Estimates for ideal, clean interfaces

When Ni2In3(0001) on top of dimolybdenum boride (101) is calculated with estimated r2SCAN+rVV10, the work per unit area to separate the interface into two free surfaces is 3 J m-2. We ran estimated r2SCAN+rVV10 on tantalum carbide (100) on top of Mo3Al2C(100) and found that its work per unit area to separate the interface into two free surfaces is 3.28 J m-2. When P4/mmm TlAlF4(001) on P41212 SiO2(001) is calculated with estimated r2SCAN+rVV10, the work per unit area to separate the interface into two free surfaces is 0.89 J m-2. We ran estimated r2SCAN+rVV10 on Nb2Se3(10-1) on top of Ni2In3(01-11) and found that its work per unit area to separate the interface into two free surfaces is 0.85 J m-2. We ran estimated r2SCAN+rVV10 on HfRu(110) on top of dinickel silicide (101) and found that its work per unit area to separate the interface into two free surfaces is 4.2 J m-2. We ran estimated r2SCAN+rVV10 on holmium monotelluride (100) on top of bcc tungsten(110) and found that its work per unit area to separate the interface into two free surfaces is 2.23 J m-2. We ran estimated r2SCAN+rVV10 on P21/c NdS2(100) on Pnma LaInO3(001) and found that its work per unit area to separate the interface into two free surfaces is 1.22 J m-2. When silver(110) on top of indium nitride (11-20) is calculated with estimated r2SCAN+rVV10 (remark: this method failed a lab check: work of separation), the work per unit area to separate the interface into two free surfaces is 1.43 J m-2.